## orthorhombic CaCr₁₃ErGe₃S₂₄Se₄ in Pnma, No. 62
ML-r²SCAN, quasi-harmonic to first order results
mean linear thermal expansion at 300 K by r2SCAN: 9.0 10⁻⁶/K